Estimated by a model fitted to DFT

## ZnSe (F-43m), Ti in interstitial configuration with charge +4, zinc-blende
estimated r2SCAN results
kinetic barrier to long-range diffusion: 1.69 eV

## CaF2 (Fm-3m), Ag_Ca-N_F complex
ML-predicted HSE06 results
binding energy (attraction positive) for Ag_Ca(+1) + N_F(+3) → Ag_Ca–N_F(+4): 0.41 eV

## monoclinic HfO2, Nb_Hf-Co_i complex
ML-HSE06 results
complex binding energy for total charge +4: -0.5 eV

## silicon, Ta on Si's site next to Zn on Si's site
ML-HSE06 results
remark: shallow levels aren't counted
charge transition level (+1/0) below the conduction band minimum: 1.1 eV

## CuAu-I ordered InGaAs2 (P-4m2), Fe substituting for In next to a Cu_i interstitial, an ordered alloy
ML-predicted HSE06 results
reaction energy gain for Fe_In(-1) + Cu_i(+1) → Fe_In–Cu_i(0): 0.57 eV

## θ-Al2O3 (C2/m), N on O's site next to interstitial Na
ML-estimated HSE06 results
remark: shallow levels aren't counted
energy of the +2/+1 transition above the valence band top: 0.71 eV

## bixbyite In2O3, Sr on the In sublattice with the Ga-on-O substitution as its nearest neighbour
surrogate HSE06 results
remark: shallow levels aren't counted
ε(+4/+2) referenced to the valence band edge: 1.76 eV

## monoclinic Ga2O3, O at a site normally held by Ga immediately neighbouring one P atom in place of a host O atom
ML-predicted HSE06 results
pair binding energy for a Fermi level at the conduction band's bottom: 2.06 eV

## diamond-cubic germanium (Fd-3m), substitutional tellurium next to an interstitial vanadium atom
ML-estimated HSE06 hybrid DFT results
binding energy Eb for p-type limit, EF = Ev (positive = bound): -0.57 eV

## zinc-blende GaAs (F-43m), Br_As substitution next to interstitial F
ML-HSE06 results
remark: shallow levels aren't counted
position of the +1/-1 level above the VBM: 1.32 eV

## rock-salt MgO, substitutional F on the O site immediately neighbouring an interstitial Fe atom
ML-predicted HSE06 results
pair binding energy at total charge +4: -1.4 eV

## wurtzite AlN, P_Al-Sn_Al pair
ML-estimated HSE06 results
binding energy (positive if they attract) (between neutral defects): 1.02 eV

## HfZrO4 (Pc), nearest-neighbor pair of a Cu atom at an interstitial site and substitutional Ge on the Hf sublattice, an ordered alloy
ML-estimated HSE06 results
binding energy in the neutral charge state: 1.28 eV

## wurtzite BeO, complex of Ga on the Be site and Na on the Be site
surrogate HSE06 results
binding energy (positive if they attract) (Ga_Be(-1) + Na_Be(-1) → Ga_Be–Na_Be(-2)): -0.28 eV

## cubic BN, complex of bromine in place of one nitrogen atom and a lutetium atom occupying a boron site
estimated HSE06 results
binding energy (positive if they attract) (Br_N(+1) + Lu_B(0) → Br_N–Lu_B(+1)): 0.68 eV

## anatase TiO2 (I41/amd), chlorine at an oxygen site next to tantalum replacing a titanium atom
estimated HSE06 results
binding energy for all-neutral constituents: -0.33 eV

## zinc-blende AlAs (F-43m), B replacing an Al atom next to K at an Al site
ML-HSE06 results
binding energy (positive if they attract) (between neutral defects): 0.64 eV

## A-La2O3, tellurium replacing an oxygen atom next to zirconium in place of one lanthanum atom
ML-estimated HSE06 results
binding energy (positive if they attract) (Fermi level at mid-gap): 0.95 eV

## SiC (P63mc), substitutional O on the Si sublattice diffusing with a Si vacancy, q = -2, 4H
ML-estimated r2SCAN results
kinetic barrier to long-range diffusion: 6.04 eV

## SiO2 (P3221), Br on interstitial sites, q = +1, α-quartz
estimated r2SCAN results
kinetic barrier to long-range diffusion: 0.51 eV

## cassiterite (SnO2), Si at a site normally held by Sn paired with the V_Sn defect at nearest-neighbour distance
estimated HSE06 results
complex binding energy, Si_Sn(0) + v_Sn(-3) → Si_Sn–v_Sn(-3): 0.98 eV

## cubic ZnS, Sn substituting for Zn immediately neighbouring one Hf atom in place of a host Zn atom
ML-estimated HSE06 results
remark: shallow levels aren't counted
ε(+4/+2) − E_V: 0.97 eV

## rutile GeO2, substitutional Sr on the Ge site in the first coordination shell of Cl at a site normally held by O
estimated HSE06 results
binding energy (positive if they attract) (Cl_O(+1) + Sr_Ge(0) → Cl_O–Sr_Ge(+1)): 0.88 eV

## monoclinic ZrO2, Ba_Zr-In_Zr complex
estimated HSE06 results
complex binding energy for total charge -3: -0.1 eV